# Learned estimates of DFT results for known or invented materials

| Compound | Symmetry | System | Functional | Result |
|---|---|---|---|---|
| RbBa2PaO5 | Immm | - | ML-DFT-r2SCAN | energy separation to the next conduction band 0.41 eV |
| vanadium pentoxide | P212121 | - | ML-r2SCAN+U | separation of the two highest valence bands in the VBM spin channel 0.002 eV |
| Mg3Al4In4HgTe16 | I-4 | - | ML-r2SCAN+rVV10 shifted to the HSE06 gap | Δn(589 nm) 0.045 |
| Rb2ZrTe3O12 | R-3m | - | ML-r2SCAN shifted to the HSE06 gap | zero-frequency electronic refractive index 1.82 |
| Cd24Be7RuO32 | Cm | - | ML-DFT-r2SCAN | volumetric mass density 6.54 g/cm^3 |
| NiAg5Se8 | F-43m | - | ML-DFT-r2SCAN | interband ε_2 at 0.75 eV 40.1 |
| MoSb2O6 | P-31m | - | ML-r2SCAN+U | inverse volume compressibility 120 GPa |
| TiBi(PO4)3 | R3c | - | ML-r2SCAN shifted to the HSE06 gap | direct optical absorption onset E_onset at 10 μm⁻¹ 3.35 eV |
| TmRh4Ge2 | Pnma | - | ML-DFT-r2SCAN | solar absorptance of an opaque sample 42.6 % |
| CoSn2O5 | Cmcm | T = 300 K | ML-r2SCAN+U | median phonon MFP for thermal transport 62 nm |
| AgAlPt4Se8 | F-43m | - | ML-r2SCAN and HSE06 | effective d_33 along the optimum direction 2.2 pC/N |
| NpFe2Co9Ge3 | Pmm2 | - | ML-DFT-r2SCAN | average volume per atom 12.6 Å³ per atom |
| Al3Si3SbTe2 | P21 | - | ML-r2SCAN shifted to the HSE06 gap | zero-frequency electronic refractive index 3.08 |
| K2CdY(SH)S3 | P-1 | - | ML-r2SCAN+rVV10 | energy separation between the two highest valence bands 0.034 eV |
| MgTa2Co2 | I4/mmm | - | ML-DFT-r2SCAN | reflectivity (550 nm) 52.1 % |
| InW3Co4 | R-3m | - | ML-DFT-r2SCAN | spin polarization of the current 30 % |